Compound	Symmetry	System	Method	Remark	Result
Sr3Lu2O6(001) surface	I4/mmm	-	ML-DFT-r2SCAN	-	E_vac − E_VBM 4.54 eV
Si12Te9As8S3	I4_1md	-	ML-r²SCAN+rVV10	-	κL (avg., isotopically pure, 300 K, r2SCAN-BTE) 2.34 W/mK
Na2LaSbS2O2	Cmcm	-	ML-r²SCAN+rVV10	-	CBM effective mass 0.54 mₑ
amorphous SiO2/HfO2 interface with 10.9×10¹⁴ cations per cm² (50% Ce, 50% Gd) added as an oxide layer	-	-	ML-DFT-r2SCAN	a learned potential made the glass; this method failed a lab check; the HfO2 is largely crystalline	threshold voltage shift -0.475 V
TmAuTi2	Cmcm	(100) surface	ML-DFT-r2SCAN	-	surface energy 1.67 J/m2
SrIrCoTi2	P4/nmm	-	ML-DFT-r2SCAN	-	bulk modulus B 88 GPa
AgNbO3/PbZrO3, strained to LaScO3 (001)	-	-	an ML model of a dielectric-dependent hybrid+SOC	this method failed a lab check	conduction band offset Ec(second layer) − Ec(first layer) 1.23 eV
CaCdZrTiO6	P4_2	-	ML-DFT-r2SCAN	-	hole effective mass 3.08 mₑ